Estimated by a model fitted to DFT

Compound, Space group, System, Method, Remark, Result
quartz-type GeO2, -, Te in place of one O atom beside P in place of one Ge atom, ML-predicted HSE06, shallow levels aren't counted, +2/+1 transition level relative to the CBM (downward) 4.49 eV
Si2N2O, Cmc21, Li on Si's site next to S on O's site, estimated HSE06, shallow levels aren't counted, +1/-1 thermodynamic level below the CBM 4.58 eV